Surrogate-model predictions

Calculations on Cmc21 Bi2SiO5(100) on P63mc GaN(11-20) with ML-r²SCAN+rVV10 yield an ideal work of separation (W_sep) of 2.67 J m-2.